Machine-learning estimates, not calculations

Q: What does surrogate r2SCAN+rVV10 give for a NbRu(101)/Ni₃P(110) junction?
A: The work of separation (WoS) is 3.91 J m⁻².

Q: What does surrogate r2SCAN+rVV10 give for a ZrMo₂(111)/hexagonal BN(0001) junction (remark: this method failed a lab check: work of separation)?
A: The work of separation (WoS) is 0.85 J m⁻².

Q: What does surrogate r2SCAN+rVV10 give for NiAl(110) bonded to OsO₂(101) (remark: this method has passed no lab check, and failed one on pairs that react)?
A: The interfacial cleavage energy is 2.79 J m⁻².

Q: What does surrogate r2SCAN+rVV10 give for a Hf₅Al₃N(101̄0)/Sc₅Ge₃(101̄0) junction?
A: The work of separation (WoS) is 3.79 J m⁻².

Q: What does surrogate r2SCAN+rVV10 give for Ir(001) on Ni2B(112) (CuAl2 structure) (remark: this method has passed no lab check, and failed one on pairs that react)?
A: The interfacial cleavage energy is 4.91 J m⁻².

Q: What does surrogate r2SCAN+rVV10 give for a TiRe(111)/Nb₅Te₄(110) junction?
A: The work of separation (WoS) is 2.65 J m⁻².

Q: What does surrogate r2SCAN+rVV10 give for I41/amd WB(112) on Fm-3m NaCl(100) (remark: this method failed a lab check: work of separation)?
A: The work of separation (WoS) is 0.48 J m⁻².

Q: What does surrogate r2SCAN+rVV10 give for a FeSn(0001)/SnO(001) junction (remark: this method failed a lab check: work of separation)?
A: The work of separation (WoS) is 1.16 J m⁻².

Task: estimate the surrogate r2SCAN+rVV10 result for a Nb₃B₂(111)/MgSb₂O₆(101) junction (remark: this method failed a lab check: work of separation).
Answer: work of separation (WoS) 3.46 J m⁻²

Q: What does surrogate r2SCAN+rVV10 give for La(111) bonded to Ti-terminated Ti₂GaC(0001) (remark: this method has passed no lab check, and failed one on pairs that react)?
A: The interfacial cleavage energy is 2.76 J m⁻².

Task: estimate the surrogate r2SCAN+rVV10 result for a cubic TaN(100)/Ir₄Si₅(001) junction.
Answer: work of separation (WoS) 2.85 J m⁻²

Task: estimate the surrogate r2SCAN+rVV10 result for a LuVO₄(110)/Cu₂CdSiS₄(110) junction.
Answer: work of separation (WoS) 0.52 J m⁻²